# Output of a DFT surrogate for real and hypothetical materials (not simulated directly)

According to ML-r²SCAN, a crystalline IrW gate electrode on a-HfO2 (remark: a learned potential made the glass) has a unrelaxed work of separation of 2.91 J/m².

According to ML-r²SCAN, Mo3Cd on amorphous SiO2 (remark: a learned potential made the glass) has a unrelaxed work of separation of 0.56 J/m².

According to ML-r²SCAN, a largely disordered Hf3Ca gate electrode on a-Al2O3 (remark: a learned potential made the glass) has a unrelaxed work of separation of 4.30 J/m².

According to ML-r²SCAN, a CaSc gate electrode on a-HfO2 (remark: a learned potential made the glass) has a unrelaxed work of separation of 3.35 J/m².

According to ML-r²SCAN, a WCo gate electrode on a-HfO2 (remark: a learned potential made the glass) has a unrelaxed work of separation of 2.81 J/m².

According to ML-r²SCAN, a crystalline MoZrC2 gate electrode on a-Al2O3, with 4.5 interfacial O atoms per nm² (remark: a learned potential made the glass) has a unrelaxed work of separation of 2.52 J/m².

At the ML-r²SCAN level, a crystalline OsRu gate electrode on a-Al2O3, with 4.5 interfacial O atoms per nm² (remark: a learned potential made the glass) shows a unrelaxed work of separation of 1.41 J/m².

At the ML-r²SCAN level, AlZr on amorphous ZrO2 (remark: a learned potential made the glass) shows a unrelaxed work of separation of 3.04 J/m².

According to ML-r²SCAN, a largely disordered CdHf gate electrode on a-HfO2 (remark: a learned potential made the glass) has a unrelaxed work of separation of 2.94 J/m².

According to ML-r²SCAN, V3Ti on amorphous ZrO2 (remark: a learned potential made the glass) has a unrelaxed work of separation of 4.22 J/m².

According to ML-r²SCAN, a crystalline MoTiN2 gate electrode on a-HfO2 (remark: a learned potential made the glass) has a unrelaxed work of separation of 1.99 J/m².

At the ML-r²SCAN level, a Hf3Be gate electrode on a-ZrO2 (remark: a learned potential made the glass) shows a unrelaxed work of separation of 4.40 J/m².

According to ML-r²SCAN, a crystalline W3LaN4 gate electrode on a-HfO2, with 7 interfacial O atoms per nm² (remark: a learned potential made the glass) has a unrelaxed work of separation of 3.78 J/m².

According to ML-r²SCAN, BaTl on amorphous HfO2 (remark: a learned potential made the glass) has a unrelaxed work of separation of 2.03 J/m².

According to ML-r²SCAN, a crystalline LuTiC2 gate electrode on a-HfO2 (remark: a learned potential made the glass) has a unrelaxed work of separation of 3.71 J/m².

According to ML-r²SCAN, a crystalline VN gate electrode on a-Al2O3, with 2 interfacial O atoms per nm² (remark: a learned potential made the glass) has a unrelaxed work of separation of 2.33 J/m².

At the ML-r²SCAN level, largely disordered Ru3Sr on amorphous Al2O3 with 4.5 O/nm² between them (remark: a learned potential made the glass) shows a unrelaxed work of separation of 2.64 J/m².

At the ML-r²SCAN level, a crystalline Hf3WC4 gate electrode on a-Al2O3 (remark: a learned potential made the glass) shows a unrelaxed work of separation of 1.46 J/m².

According to ML-r²SCAN, a largely disordered Tl3Ni gate electrode on a-Al2O3 (remark: a learned potential made the glass) has a unrelaxed work of separation of 0.38 J/m².

At the ML-r²SCAN level, a Sb3Ba gate electrode on a-ZrO2 (remark: a learned potential made the glass) shows a unrelaxed work of separation of 1.19 J/m².

At the ML-r²SCAN level, a crystalline MoScN2 gate electrode on a-Al2O3, with 4.5 interfacial O atoms per nm² (remark: a learned potential made the glass) shows a unrelaxed work of separation of 3.75 J/m².

At the ML-r²SCAN level, a Ta3Sc gate electrode on a-Al2O3, with 7 interfacial O atoms per nm² (remark: a learned potential made the glass) shows a unrelaxed work of separation of 2.49 J/m².

At the ML-r²SCAN level, a crystalline NbRu gate electrode on a-HfO2 (remark: a learned potential made the glass) shows a unrelaxed work of separation of 3.18 J/m².

At the ML-r²SCAN level, a largely disordered HfGa gate electrode on a-HfO2 (remark: a learned potential made the glass) shows a unrelaxed work of separation of 3.07 J/m².

At the ML-r²SCAN level, crystalline NiOs on amorphous ZrO2 (remark: a learned potential made the glass) shows a unrelaxed work of separation of 1.83 J/m².

According to ML-r²SCAN, a W3Pd gate electrode on a-HfO2 (remark: a learned potential made the glass) has a unrelaxed work of separation of 2.26 J/m².

According to ML-r²SCAN, a crystalline Mo3HfC4 gate electrode on a-Al2O3, with 2 interfacial O atoms per nm² (remark: a learned potential made the glass) has a unrelaxed work of separation of 2.55 J/m².

According to ML-r²SCAN, a crystalline Mo3AlC4 gate electrode on a-Al2O3 (remark: a learned potential made the glass) has a unrelaxed work of separation of 1.52 J/m².

According to ML-r²SCAN, a Hf3Be gate electrode on a-HfO2 (remark: a learned potential made the glass) has a unrelaxed work of separation of 3.87 J/m².

According to ML-r²SCAN, a largely disordered Al3Zr gate electrode on a-Al2O3, with 2 interfacial O atoms per nm² (remark: a learned potential made the glass) has a unrelaxed work of separation of 2.13 J/m².

At the ML-r²SCAN level, an Au3La gate electrode on a-ZrO2 (remark: a learned potential made the glass) shows a unrelaxed work of separation of 2.17 J/m².

At the ML-r²SCAN level, a Mo3Co gate electrode on a-Al2O3 (remark: a learned potential made the glass) shows a unrelaxed work of separation of 2.27 J/m².